osmium aluminum germanide (Os$_{3}$Al$_{2}$Ge$_{3}$) in No. 118, Os vacancy by ML-HSE06 (remark: further charges may be stable) → transition level above valence band (+1/0) 0.37 eV
GaBAs$_{2}$ in No. 122, interstitial B by ML-HSE06 (remark: further charges may be stable) → transition level above valence band (+1/0) 0.60 eV
Ca3Al3NbSi2O14 in P321, P on Si's site by ML-HSE06 (remark: further charges may be stable) → transition level above valence band (+1/0) 4.58 eV
NaSmSe2 in R-3m, Cu on Na's site by ML-HSE06 (remark: further charges may be stable; 4f levels left out) → transition level above valence band (+1/0) 0.30 eV
MgSiAsP in Cc, Si on Mg's site by ML-HSE06 (remark: further charges may be stable) → transition level above valence band (+1/0) 1.52 eV
AgHg2ScS4 in I-42m, Nd on Hg's site by ML-r2SCAN with HSE06 band edges (remark: further charges may be stable; 4f levels left out) → transition level above valence band (+1/0) 1.66 eV
nickel stannate in No. 148, Li-on-Ni substitution by ML-DD-RSH-CAM (remark: further charges may be stable) → transition level above valence band (+1/0) 1.09 eV
Ge$_{4}$Se$_{9}$ in No. 29, Cl-on-Se substitution by ML-HSE06 (remark: further charges may be stable) → transition level above valence band (+1/0) 1.26 eV